Surrogate-model predictions for materials that may not exist.

[ML-r2SCAN] Ca2Au2Mn2As3 [I-4m2, #119]: interband ε2 at 1.5 eV = 11.7
[ML-r2SCAN] ordered BaSrTiAl0.5Ga0.5Rh6 [P4mm, #99]: interband ε2 at 1.5 eV = 27.5
[ML-r2SCAN] SrMn4Al3SnGe3 [C2/m, #12]: interband ε2 at 1.5 eV = 25.5
[ML-r2SCAN] NbVW2 [Immm, #71]: interband ε2 at 1.5 eV = 27.0
[ML-r2SCAN+rVV10] La3Y3ScTe8 [R-3m, #166]: interband ε2 at 1.5 eV = 2.47
[ML-r2SCAN] Ca2P4PtRh [P-3c1, #165]: interband ε2 at 1.5 eV = 11.5
[ML-r2SCAN] Ti3MnFe2 [P4/mmm]: interband ε2 at 1.5 eV = 25.0
[ML-r2SCAN] Mg2FeGa4Al [R-3m, #166]: interband ε2 at 1.5 eV = 40.7